Estimates for ideal, clean interfaces

cubic antiperovskite K₃AuO (110) covered by trigonal Se (10-10) | ML-r²SCAN+rVV10 | W_sep 0.49 J m-2
rutile-type IrO₂ (101) covered by cubic ZrB₁₂ (111) | ML-r²SCAN+rVV10 | W_sep 4.61 J m-2
R-3 ZnTiO3(0001) on Pnnm InS(010) | ML-r²SCAN+rVV10 | W_sep 0.44 J m-2
trigonal HfS₂ (0001) covered by wurtz-stannite AgCd₂GaS₄ (110) | ML-r²SCAN+rVV10 | W_sep 0.23 J m-2
tetragonal AgAlSe₂ (101) covered by body-centered cubic Nb (100) | ML-r²SCAN+rVV10 (remark: this method failed a lab check: work of separation) | W_sep 2.64 J m-2
NaCl-type ErAs (100) covered by hexagonal Pt₂Si₃ (10-10) | ML-r²SCAN+rVV10 | W_sep 1.51 J m-2
Fm-3m MgS(100) on Pmn21 Cu2ZnSiS4(010) | ML-r²SCAN+rVV10 | W_sep 0.36 J m-2
orthorhombic AuSn₄ (010) covered by rhombohedral PtTe (0001) | ML-r²SCAN+rVV10 | W_sep 0.51 J m-2
cubic LuPd (100) covered by rhombohedral Ti₈C₅ (01-12) | ML-r²SCAN+rVV10 | W_sep 2.59 J m-2
Pm-3m RuAl(110) on F-43m InAs(100) | ML-r²SCAN+rVV10 (remark: this method failed a lab check: work of separation) | W_sep 2.39 J m-2
P42/mnm CrO2(101) on Pmmn TaNi3(001) | ML-r²SCAN+rVV10 | W_sep 3.05 J m-2
Fm-3m Fe3Si(111) on Fm-3m Ir(111) | ML-r²SCAN+rVV10 | W_sep 4.83 J m-2